Estimated by a model fitted to DFT

| Crystal | Theory | W_sep [J/m^2] |
|---|---|---|
| hexagonal boron nitride (0001) on top of cubic aluminum phosphide (111)B | ML-estimated r2SCAN+rVV10 | 0.27 |
| tetragonal lutetium phosphate (100) on top of trigonal tellurium (101̄0) | ML-estimated r2SCAN+rVV10 | 0.33 |